Calculated results with some random noise added

formula & system & theory & result \\
\hline
zinc-blende GaAs & N on As's site next to Si on Ga's site & approximate HSE06 & binding energy for all-neutral constituents 0.3 eV \\
fcc Pt & Sn substituting Pt and migrating via a Pt vacancy & approximate r2SCAN & rate-limiting migration barrier (in all three dimensions) 1.22 eV \\